These calculated values have been blurred a little, so none is exact

| Crystal | Symmetry | System | Theory | Remark | Result |
|---|---|---|---|---|---|
| HfZrO4 | Pc | Al_Zr-Y_Zr pair, an ordered alloy | approximate HSE06 | - | stabilization energy of the pair in Al_Zr(0) + Y_Zr(0) → Al_Zr–Y_Zr(0) 1.43 eV |
| α-quartz SiO2 | - | first-neighbour pair formed by O at an interstitial site and one As atom in place of a host Si atom | approximate HSE06 | the host may rearrange around As_Si–O_i(-3); As_Si–O_i(-3) may not be converged | binding energy for As_Si(-1) + O_i(-2) → As_Si–O_i(-3) -1.05 eV |